Approximate values: calculated results with some random noise added.

For La₀.₅Bi₀.₅Al₀.₂₅Sc₀.₇₅O₃/BiAl₀.₂₅Sc₀.₇₅O₃ (substrate: Sr₀.₅Pb₀.₅TiO₃(001)), we find the approximate dielectric-dependent hybrid + SOC VBM of La₀.₅Bi₀.₅Al₀.₂₅Sc₀.₇₅O₃ relative to BiAl₀.₂₅Sc₀.₇₅O₃ to be about 0.0 eV.
In the case of Sn on Hf's site next to interstitial Cu in monoclinic HfO2 (P21/c), the metastable (-/2-) double acceptor level above the valence band from approximate r2SCAN is about 4.4 eV.
The predicted energy of segregation to the interface from within In₀.₅Ga₀.₅As for the fluorine interstitial at the interface between In₀.₅Ga₀.₅As and the InP(001) substrate (sheet concentration of 1.43×10¹⁴ atoms/cm²), using approximate HSE06, is about -0.22 eV.
System: As on Te's site next to a vacancy of Cd in zinc-blende CdTe (F-43m) (remark: the host may rearrange around As_Te–v_Cd(0); As_Te–v_Cd can rearrange into a lower defect); functional: approximate HSE06; Eb for neutral pair from neutral constituents (positive if bound): about 0.7 eV.
Approximate dielectric-dependent hybrid + SOC puts the CBM of β-Al₁.₂₅In₀.₅Ga₀.₂₅O₃ relative to β-AlIn₀.₂₅Ga₀.₇₅O₃ for β-AlIn₀.₂₅Ga₀.₇₅O₃/β-Al₁.₂₅In₀.₅Ga₀.₂₅O₃ (substrate: β-Al₁.₂₅In₀.₅Ga₀.₂₅O₃(001)) at 0.06 eV.
For the most negative segregation energy of the Ni(Bi) alloy at 550 K, approximate r2SCAN yields -1.22 eV.
For the VBM of PdSe₂ relative to LaYO₃ of a film of PdSe₂ (001) on LaYO₃ (100), approximate r2SCAN+rVV10 with HSE06 band edges yields about 2.19 eV.
Checked the approximate r2SCAN energy of segregation to the interface from within In₀.₅Al₀.₅As for the Se-for-As or Se-for-P substitution at the heterointerface of In₀.₅Al₀.₅As on (001)-oriented InP (sheet concentration of 1.43×10¹⁴ atoms/cm²) and got -0.06 eV.
